Output of a DFT surrogate:

- La4Al3O10 (100) surface (I4/mmm, #139): ML-PBEsol surface energy σ 1.33 J/m²
- CuThO (R-3m, #166): ML-PBEsol ΔH_f -1.90 eV/atom
- amorphous Na11Se89: ML-r²SCAN (remark: a learned potential made the glass) static relative permittivity 9.6
- CdS0.4375Se0.5625–Hg0.125Zn0.875S heterointerface on GaAs(001): ML-HSE06 + spin-orbit coupling (remark: this method failed a lab check) conduction-band offset (Hg0.125Zn0.875S minus CdS0.4375Se0.5625) 0.66 eV
- Zr6PtAu2 (P-62m): ML-r²SCAN G-modulus 34.2 GPa
- La(OH)2Cl (Pnma, #62): ML-r2SCAN+rVV10 (remark: without LO-TO splitting) highest-frequency Γ mode without LO–TO splitting 3775 cm⁻¹
- Ag2ZnSiSe4 (001) surface (I-42m, #121): ML-r²SCAN IP 4.93 eV
- Sc4Rh2PdZn (P4mm): ML-r²SCAN G-modulus 49 GPa
- AlZn on amorphous Al2O3 with 7 O/nm² between them: ML-r²SCAN (remark: a learned potential made the glass) work of separation W_sep without relaxation 3.41 J/m²
- Na5Nd3Sb2O10 (P1, #1): ML-r2SCAN+U ε(0) 13.7
- CuPd(110) on LiTaO3(11−20) (lithium niobate structure): ML-r2SCAN+rVV10 (remark: this method failed a lab check) work of separation 1.23 J/m²
- BaMg4Si3 (112) surface (P4/mmm, #123): ML-r²SCAN E_vac − E_F 3.67 eV
- germanium-arsenic-selenium glass (20 at.% Ge, 52 at.% As and 28 at.% Se): ML-r2SCAN+rVV10 (remark: a learned potential made the glass) formation energy 0.00 eV/atom
- LiRu3O6 (P63/mcm, #193): ML-HSE06 (remark: without LO-TO splitting) highest-frequency Γ mode without LO–TO splitting 683 cm⁻¹
- LaMg3P3 (P63/mmc), Al on Mg's site: ML-DD-RSH-CAM (remark: further charges may be stable) E(0/-1) - E_VBM 1.96 eV
- ordered Ba0.4Sr0.24Ca0.36H2 (P212121, #19): ML-r²SCAN mean κ_lat at 300 K with no phonon–isotope scattering (r2SCAN phonon BTE) 2.51 W/m-K
- Ba(ClO4)2 (Fddd, #70): ML-r²SCAN (remark: without LO-TO splitting) highest-frequency Γ mode without LO–TO splitting 1222 cm⁻¹
- InP–ZnTe heterointerface on InP(110): ML-HSE06 + spin-orbit coupling (remark: this method failed a lab check) conduction-band offset (ZnTe minus InP) 1.07 eV
- Ba3Po2Se (P-3m1): ML-r2SCAN+rVV10 electron effective mass 0.38 m₀
- Pm-3m LaMg(111)/P-3m1 MgO2H2(0001), coincidence cell 2: ML-r2SCAN+rVV10 (remark: this method failed a lab check) work of separation 0.59 J/m²
- amorphous Ni44Sr35Ti21 oxide: ML-r2SCAN+rVV10 (remark: a learned potential made the glass) gravimetric density 4.70 g/cc
- R-3 MgPdF6(01-12)/R-3m Sb2Te3(0001): ML-r2SCAN+rVV10 (remark: this method failed a lab check) work of separation 0.41 J/m²
- AlInPb3S6 (Cmc21, #36): ML-r2SCAN+D4 G-modulus 17.5 GPa
- Sn3O3N2 (Cmcm, #63), F on the O site (F(O)): ML-r2SCAN with HSE06 band edges (remark: further charges may be stable) E(+1/0) - E_VBM 2.07 eV